Surrogate-model predictions

compound & space group & case & method & remark & result \\
\hline
MgO & Fm-3m & vacant O site next to a V_O vacancy & ML-estimated HSE06 & - & binding energy evaluated at the conduction band's bottom 0.1 eV \\
bixbyite In2O3 & - & Mo-on-In substitution as a nearest neighbour of Fe substituting for In & ML-predicted HSE06 & - & association energy for Fe_In(0) + Mo_In(+3) → Fe_In–Mo_In(+3) 0.17 eV \\
wurtzite AlN & - & mobile interstitial Ta, q = +5 & ML-r2SCAN & - & hopping barrier for long-range diffusion 2.18 eV \\
beta-Si3N4 & - & substitutional Zr on the Si sublattice beside a B atom occupying a Si site & estimated HSE06 & - & energy released by the reaction B_Si(0) + Zr_Si(0) → B_Si–Zr_Si(0) 0.45 eV \\
silicon & - & Pt on Si's site next to interstitial Mn & surrogate HSE06 & - & binding energy (positive if they attract) (Pt_Si(-1) + Mn_i(0) → Pt_Si–Mn_i(-1)) 1.46 eV \\
In0.5Ga0.5As, with In and Ga in alternate (001) planes (the real alloy is mostly random) & - & Mo atom occupying a Ga site beside substitutional Ag on the Ga sublattice & surrogate HSE06 & - & binding energy (positive if they attract) (Fermi level at mid-gap) 0.45 eV \\
baddeleyite-type HfO2 & - & Cu interstitial with an interstitial Fe atom as its nearest neighbour & ML-estimated HSE06 & - & stabilization energy of the pair in Cu_i(+2) + Fe_i(+2) → Cu_i–Fe_i(+4) -0.58 eV \\
zinc-blende ZnS & - & single Cl interstitial in the first coordination shell of one F atom in place of a host S atom & surrogate HSE06 & - & energy gain upon F_S(+1) + Cl_i(-1) → F_S–Cl_i(0) 1.51 eV \\
zircon, ZrSiO4 & - & nearest-neighbor pair of Re on the Zr site and Ca replacing a Zr atom & ML-estimated HSE06 & - & fixed-charge binding energy for Ca_Zr(-2) + Re_Zr(+3) → Ca_Zr–Re_Zr(+1) 1.8 eV \\
fluorite CeO2 & - & substitutional Sc on the Ce site and the Zr-on-Ce substitution on neighbouring sites & ML-estimated HSE06 & - & fixed-charge binding energy (q = 0) 0.38 eV \\
β-Ga2O3 & - & single Mn interstitial and Sr at a site normally held by Ga on neighbouring sites & ML-estimated HSE06 & shallow levels aren't counted & +1/0 thermodynamic level (from VBM) 3.04 eV \\
h-BN & P63/mmc & one P atom in place of a host B atom in the first coordination shell of substitutional Ti on the B site & ML-estimated HSE06 & - & Fermi-level-dependent binding energy at the conduction band's bottom 0.8 eV \\
rutile SnO2 & - & C-on-O substitution in the first coordination shell of substitutional Na on the Sn site & surrogate HSE06 & shallow levels aren't counted & +1/-1 ionization level above the VBM 2.37 eV \\
wurtzite GaN & P63mc & substitutional lanthanum on the gallium sublattice next to a manganese atom occupying a gallium site & ML-HSE06 & - & binding energy evaluated at the conduction band's bottom 0.14 eV \\
zinc-blende GaAs & - & iodine at an arsenic site next to a potassium interstitial & estimated HSE06 & - & binding energy (positive if they attract) (I_As(0) + K_i(+1) → I_As–K_i(+1)) 0.13 eV \\
zinc-blende AlAs & - & C on As's site next to Mo on Al's site & ML-estimated HSE06 & shallow levels aren't counted & transition level above valence band (0/-1) 1.62 eV \\
HfZrO4 & Pc & La on the Zr sublattice directly beside As on the O sublattice, an ordered alloy & surrogate HSE06 & - & binding energy associated with As_O(+7) + La_Zr(-1) → As_O–La_Zr(+6) 1.65 eV \\
rhombohedral LaAlO3 & - & Ge on the Al sublattice as a nearest neighbour of the Mg_Al substitutional defect & surrogate HSE06 & shallow levels aren't counted & 0/-1 thermodynamic level (from VBM) 5.13 eV \\
tetragonal strontium titanium trioxide & I4/mcm, No. 140 & defect pair of In incorporated on the Ti sublattice and vanadium at an interstitial site & ML-predicted DFT-HSE06 & - & binding energy (positive if they attract) (In_Ti(-1) + vanadium_i(+2) → In_Ti–vanadium_i(+1)) 0.17 eV \\
cubic Y2O3 & - & Ge on Y's site next to interstitial Fe & estimated HSE06 & shallow levels aren't counted & ε(+2/0) referenced to the valence band edge 3.23 eV \\
α-quartz SiO2 & - & Ba_Si-V_O complex & estimated HSE06 & - & equilibrium binding energy at the valence band's top 2.72 eV \\
SnO & P4/nmm & migration of interstitial Ti, tetragonal, charge +1 & ML-predicted HSE06 & - & migration barrier 0.99 eV \\
cubic ZnSe & - & tungsten atom occupying a zinc site beside aluminum in place of one zinc atom & ML-predicted HSE06 & - & binding energy of the 0 complex 0.45 eV \\
alpha-Al2O3 & R-3c & complex of Mo on the Al sublattice and Cl at an interstitial site at nearest-neighbour separation & estimated HSE06 & - & binding energy (positive if they attract) (Fermi level at the valence band's top) -1.57 eV \\
m-ZrO2 & - & Ga on Zr's site next to S on O's site & ML-estimated HSE06 & - & complex binding energy, Ga_Zr(-1) + S_O(+4) → Ga_Zr–S_O(+3) 2.91 eV \\
InGaZnO4 & P2/m & Fe on Ga's site next to interstitial Be, an ordered alloy & estimated HSE06 & - & binding energy of the +2 complex 0.08 eV \\
zinc-blende SiGe & F-43m & As_Ge-V_Ge complex, an ordered alloy & ML-HSE06 & shallow levels aren't counted & transition level above valence band (+1/0) 0.16 eV \\
4H-SiC & - & Pd at a site normally held by C and interstitial H side by side & ML-estimated HSE06 & shallow levels aren't counted & E_C − ε(+1/0) 1.74 eV \\
wurtzite BeO & - & C_O-V_O pair & estimated HSE06 & shallow levels aren't counted & ε(+2/+1) referenced to the valence band edge 2.64 eV \\
hafnon (HfSiO4) & - & Sc replacing a Hf atom next to Se substituting for O & ML-predicted HSE06 & - & binding energy for all-neutral constituents 1.95 eV \\
hexagonal La2O3 & - & Mg_La substitution next to Mg replacing a La atom & ML-predicted HSE06 & - & binding energy (positive if they attract) (Mg_La(0) + Mg_La(0) → Mg_La–Mg_La(0)) 0.7 eV \\
zincite (ZnO) & - & 1NN complex of Mn substituting for Zn with N substituting for O & surrogate HSE06 & shallow levels aren't counted & CBM-referenced depth of ε(0/-1) 0.42 eV \\